# Output of a DFT surrogate for known or invented materials

| compound | symmetry | system | functional | remark | result |
|---|---|---|---|---|---|
| Na2Yb2Al2TeO10 | P21/c | - | ML-r²SCAN | - | Poisson ratio 0.27 |
| AgAu₂Ga | P6₃/mmc, No. 194 | - | ML-r²SCAN | - | V/N 17 Å³/atom |
| CsNaLiClF₂ | Cc, No. 9 | - | ML-r2SCAN+rVV10 shifted to the HSE06 gap | - | ideal PCE at 0.5 μm absorber thickness (direct transitions only) 0 % |
| chalcopyrite CuBS₂ | - | Be dopant on a B site | ML-HSE06 | further charges may be stable | transition level ε(0/1−) measured down from the CBM 2.6 eV |
| SrRh₄Sn₂ | P4₂/mnm, No. 136 | - | ML-r²SCAN | - | lowest bare plasma energy over all polarisations 2.7 eV |
| CaPd(AlO₃)₂ | R3̄, No. 148 | - | ML-r²SCAN | - | ν of the strongest IR band 554 1/cm |
| Ti₅Si₂Pb | I4/mcm, No. 140 | - | ML-r²SCAN | - | electronic density of states N(EF) with SO coupling 0.9 per eV per atom |
| Ga4As2Se3 | Pc | - | ML-r2SCAN+rVV10 | - | cohesive energy Ec 3.5 eV/atom |